Learned estimates of DFT results for materials that may not exist (not first-principles results)

Calculations on K0.5Na0.5NbO3/LaScO3 on BiGaO3(001) with an ML model of a dielectric-dependent hybrid + SOC (remark: this method failed a lab check) yield a hole barrier from the first layer into the second of -0.11 eV.
Calculations on the β-Al0.25In0.25Ga1.5O3/β-(Al0.375Ga0.625)2O3 heterojunction, (010) orientation, at the in-plane lattice constant of β-Al1.5In0.25Ga0.25O3 with an ML model of a dielectric-dependent hybrid + SOC (remark: this method failed a lab check) yield a hole barrier from the first layer into the second of 0.03 eV.